Estimated by a model fitted to DFT

Calculations on the Cu–Ta complex (Cuᵢ–Ta_Hf) in monoclinic hafnium oxide with estimated HSE06 (remark: shallow levels aren't counted) yield a (1+/0) CTL above the VBM of 4.68 eV.